Estimates for ideal, clean interfaces

hexagonal Be(10-10) grown on antifluorite Rh2P(110); surrogate r2SCAN+rVV10; work of separation 3.4 J m⁻²
rhombohedral B13C2(01-15) grown on fcc Au(100); surrogate r2SCAN+rVV10; work of separation 2.6 J m⁻²
rock-salt KF(100) grown on cubic Cu3TaS4(100); surrogate r2SCAN+rVV10; work of separation 0.6 J m⁻²
MoB(110) (α-MoB structure) with a Co(0001) overlayer; surrogate r2SCAN+rVV10 (remark: this method has passed no lab check, and failed one on pairs that react); work of separation 4.1 J m⁻²
monoclinic Pt6Si5(001) grown on hexagonal Mg(0001); surrogate r2SCAN+rVV10; work of separation 2.6 J m⁻²
tetragonal InBi(001) grown on cubic LuMg(100); surrogate r2SCAN+rVV10; work of separation 2.1 J m⁻²
tetragonal Hf2Si(211) grown on monoclinic Nb6C5(110); surrogate r2SCAN+rVV10; work of separation 4.2 J m⁻²
orthorhombic SrCaSi(100) grown on trigonal CaSb2O6(11-20); surrogate r2SCAN+rVV10; work of separation 2.1 J m⁻²
orthorhombic CoGe2(110) grown on orthorhombic IrGe(001); surrogate r2SCAN+rVV10; work of separation 2.7 J m⁻²
Pm-3m SrMg(111) on Pm-3m MgAu(100); surrogate r2SCAN+rVV10; work of separation 2.3 J m⁻²
R3m KNO3(11-20) on F-43m ZnS(110); surrogate r2SCAN+rVV10; work of separation 0.3 J m⁻²
Hf(0001) on Zr-ended SrZrO3(101) (orthorhombic perovskite structure); surrogate r2SCAN+rVV10 (remark: this method failed a lab check: a work of adhesion's change between two substrates); work of separation 2 J m⁻²